Estimates, from a fitted model

material=SrPr<sub>0.3</sub>Eu<sub>1.7</sub>CuO<sub>5</sub>, property=ML-estimated band gap, value=2.62 eV
# room-temperature ML-estimated average atomic volume for CuH<sub>4</sub>Sr<sub>2</sub>Br<sub>2</sub>O<sub>4</sub>
value = '14.47 Å³ per atom'
The ML-estimated band gap energy of Zn<sub>0.5</sub>Cd<sub>2.5</sub>P<sub>2</sub> at room temperature is 0.82 eV.
The ML-estimated band gap energy of BaY2Se4 (room temperature) is 2.66 eV.
Key facts about ScCr<sub>2</sub>S<sub>4</sub>
• ML-estimated photoelectric work function: 5.4 eV
fwiw the ML-estimated refractive index of Ca<sub>2</sub>Rb<sub>2</sub>Se<sub>3</sub>O<sub>12</sub> is 1.59
As discussed, the ML-estimated formation energy of TlBrO<sub>4</sub> (Pnma, orthorhombic) is -0.12 eV/atom.
So the ML-estimated elastic stiffness constant C11 of Li3NaTe2O8 is 101 GPa.